Machine-learning estimates for real and hypothetical materials (not first-principles results).

compound; space group; case; theory; remark; result
GeC; P6₃mc, #186; P incorporated on the Ge sublattice; ML-DFT-HSE06; further charges may be stable; (+/0) donor level above the valence band 2.61 eV
Rh₆NbY; P1̄, #2; -; ML-DFT-r2SCAN; -; ω_p 4.02 eV
Sc₃Pd₅; Cmmm, #65; (130)-oriented surface; ML-DFT-r2SCAN; -; meta-GGA (r2SCAN) adsorption energy for *S -2.68 eV
ordered Ba₁.₅Ca₀.₅Si; Ibam, #72; H interstitial defect, under the most favorable growth conditions for the defect; ML-r2SCAN with HSE06 band edges; further charges may be stable; formation energy (E_F = E_g/2) 0.32 eV